Learned estimates of DFT results (not first-principles results):

## a-NbO1.098N0.935
ML-r²SCAN with HSE06's shift results
remark: a learned potential made the glass; this method failed a lab check
estimated Eg (Tauc): 2.91 eV

## amorphous La52Zr33Al15 oxynitride with 50% N
ML-r²SCAN with HSE06's shift results
remark: a learned potential made the glass; this method failed a lab check
estimated Eg (Tauc): 3.05 eV